Calculated results with some random noise added

At the approximate HSE06 level, C at a P site paired with Zn at an In site in zinc-blende InP (remark: C_P–Zn_In(+3) has rearranged away from the named sites; C_P–Zn_In(+2) can rearrange into a lower defect; the host may rearrange around C_P–Zn_In(+2); at or just beyond a band edge in HSE06) shows a E(+3/+2) − E_VBM of -0.09 eV.
According to approximate HSE06, a nearest-neighbor pair of a S_O substitution and a N atom occupying an O site in beta-Ga2O3 has a (+1/-1) level measured from the valence band maximum of 3.25 eV.
According to approximate HSE06, the As_N-H_i complex in wurtzite GaN has an energy of the +1/-1 transition above the valence band top of 2.55 eV.
At the approximate HSE06 level, Al at a Si site next to substitutional C on the N sublattice in β-Si3N4 in P63/m shows a ε(+1/0) above the valence band maximum of 0.24 eV.
At the approximate HSE06 level, a hydrogen atom at an interstitial site beside carbon on the silicon site in 3C-SiC shows a +1/0 ionization level above the VBM of 1.79 eV.
According to approximate HSE06, interstitial H in wurtzite BeO in P63mc has a +1/-1 level relative to the VBM of 5.83 eV.
At the approximate HSE06 level, the C_N-V_N complex in w-AlN shows a 0/-1 charge-state transition energy above the VBM of 4.29 eV.
According to approximate HSE06, O vacancy in hexagonal La2O3 in P-3m1 has a 0/-2 thermodynamic level (from VBM) of 5.42 eV.